compound  symmetry  theory  smallest intraband plasma frequency [eV]
hexagonal Zr2VB6  #191  ML-r2SCAN meta-GGA  4.0
tetragonal LaNiRuAs2  #129  ML-r2SCAN meta-GGA  2.4
Ag3IrNi2Sn3  P-62m  ML-r2SCAN meta-GGA  3.8
monoclinic Mg16CuBi4Rh  #12  ML-r2SCAN meta-GGA  2.6
orthorhombic CaFeB4  #28  ML-r2SCAN meta-GGA  0.5
Nb9Al6Sn3Ir38  P1  ML-r2SCAN meta-GGA  1.8
Y4Zr4CuPdAu  P-3  ML-r2SCAN meta-GGA  1.9
Ca7Pt3  P63mc  ML-r2SCAN meta-GGA  1.9